Estimates, from a fitted model

# ML-estimated fundamental gap [electron volts]; ML-estimated Young modulus [GPa]; ML-estimated thermal conductivity [W/(cm K)]; ML-estimated atomic volume Ω [Å³]
FeSbTe3: 0.29 42.7 0.0126 27.7
Co2.66Fe0.34Sn2S2: 0.22 149 0.0210 15.68
CuIn0.8Al0.2Se2: 1.22 61 0.0268 23.7
AgCoS2: 0.99 80 0.0350 17.19
In0.03Ga0.97Se: 2.06 47.1 0.108 24.5
CuGa0.8In0.2O2: 2.36 149 0.0475 11.73
K2NiSi3O7.9S0.1: 4.92 80 0.0211 14.60
AlGeSe (space group No. 166): 1.68 54 0.115 23.8
I16H8F2N2O2: 1.40 13.3 0.0071 26.0
YMnPO: 0.88 104 0.0473 15.94
KTbS4: 2.42 58 0.0184 23.7
Mg5NbN5 (space group No. 8): 2.86 201 0.0418 12.07
InBa4P1.98Br4.02: 1.72 37.4 0.0069 34.7
Sr2InSbSe5: 1.89 52 0.0064 27.9
Ag2MgGa0.25Al0.75F7: 4.74 81 0.0136 12.48
CuNiO2 (space group R-3m): 1.63 158 0.137 10.00
Li2Ca2Ho2B2S9: 2.95 72 0.0133 19.27